Machine-learning estimates for possibly hypothetical materials (not calculations)

Q: What does ML-r2SCAN+rVV10 give for Sb2SiY6 [P-62m, #189]?
A: The lowest plasma frequency is 1.5 eV.

Q: What does ML-r2SCAN+U and HSE06 give for CuO8V2Zn2 [P-1, #2]?
A: The strongest infrared line's intensity is 2512 km/mol.

Task: estimate the ML-r2SCAN result for Pt2RhSi [Cmcm, #63].
Answer: interband ε2 (1 eV) 39

Q: What does ML-r2SCAN give for CaMnS2 [P2_1/c, #14]?
A: The longitudinal sound speed is 5.4 km/s.

Q: What does ML-r2SCAN give for SrCaLa3Mg3 [Pmmm]?
A: The universal anisotropy index is 1.6.

Q: What does ML-r2SCAN give for Ag8GeO24Ti3W4 [R3, #146]?
A: The estimated least direct gap with spin-orbit coupling is 2.1 eV.

Q: What does ML-r2SCAN+rVV10 give for ErI4Na [P2/c, #13]?
A: The vibrational free energy (1000 K) is -582 meV/atom.

Q: What does ML-r2SCAN give for Ge3NNa4O14V3 [P-4, #81]?
A: The density is 3.1 g/cm³.

Q: What does ML-r2SCAN shifted to the HSE06 gap give for AgCs3O2 [Ibam, #72]?
A: The Abbe number is 13.

Q: What does ML-r2SCAN give for the (001) surface plane of ordered Sn0.25Ge0.5Si0.25 [I-42d, #122]?
A: The estimated gap at face is 0.3 eV.

Q: What does ML-r2SCAN+rVV10 give for BaCsI3 [Cmcm, #63]?
A: The cohesive energy with spin-orbit coupling is 3.3 eV/atom.

Task: estimate the ML-r2SCAN+U result for Cu2F6Mg [C2/c, #15].
Answer: largest spin moment within a sphere 0.8 μB

Q: What does ML-r2SCAN+rVV10 shifted to the HSE06 gap give for AgBi2IrRb4 [P4/mmm, #123]?
A: The birefringence at long wavelengths is 0.8.

Task: estimate the ML-r2SCAN+U result for AlO4Ta [I4_1md, #109].
Answer: bulk over shear modulus 1.8

Q: What does ML-r2SCAN+U give for BiF6K2Na [Immm, #71]?
A: The hole density of states mass is 9 m_e.

Q: What does ML-r2SCAN+rVV10 give for KErS2(10-14)/Si2N2O(100), coincidence cell 2?
A: The interface dipole is -4.0 eV.

Q: What does ML-r2SCAN give for PaPd6Zr [P4/mmm, #123]?
A: The absorption of a small sphere in water (700 to 1350 nm) is 2.9 μm²/μm³.

Task: estimate the ML-r2SCAN result for As2Rb8Se [Immm, #71].
Answer: r2SCAN gap without the coupling 0.6 eV

Task: estimate the ML-r2SCAN+U and HSE06 result for Mg3Ni5O8 [R-3m, #166].
Answer: total infrared intensity 9248 km/mol

Q: What does ML-r2SCAN give for PaRb3S4 [Cmmm, #65]?
A: The zero point energy is 26 meV/atom.

Task: estimate the ML-r2SCAN result for Hf5Zr5Ga6 [Amm2].
Answer: cohesive energy with spin-orbit coupling 5.2 eV/atom

Q: What does ML-r2SCAN give for Ag2CuPd4Th [R-3, #148]?
A: The density is 11 g/cm³.

Q: What does ML-r2SCAN give for a neutral Cr vacancy in Sc2CrSn [P-4c2] (Cr-rich)?
A: The unrelaxed formation energy is 0.9 eV.

Task: estimate the ML-r2SCAN result for CaO11Ti5 [P2_1/c, #14].
Answer: total infrared intensity 31472 km/mol

Task: estimate the ML-r2SCAN+rVV10 result for Sn(101)/Ru(0001).
Answer: shortest distance across 2.7 Å

Q: What does ML-r2SCAN give for AuOScTe [P4/nmm, #129] (evaluated at temperature T = 300 K)?
A: The lattice thermal conductivity is 1.7 W/(m K).

Q: What does ML-r2SCAN give for CrCu2 [I4/mmm, #139]?
A: The daylight through a 10 nm film is 22 %.

Task: estimate the ML-r2SCAN result for Mo4O13ScSr2 [Cm, #8].
Answer: resistivity times mean free path 44 ×10⁻¹⁶ Ω m²

Task: estimate the ML-r2SCAN+SOC result for Se3Si [P2_1/c, #14].
Answer: valence spin splitting 0.0 meV

Q: What does ML-PBEsol+U give for FrNaCaReO6 [P-1]?
A: The total infrared intensity is 5960 km/mol.

Task: estimate the ML-r2SCAN result for FeIr2Sb [Fm-3m, #225].
Answer: permittivity at 633 nm (ε1) 10

Q: What does ML-r2SCAN give for Ge5Ta2Tc [C2/m, #12]?
A: The volume is 16 Å³/atom.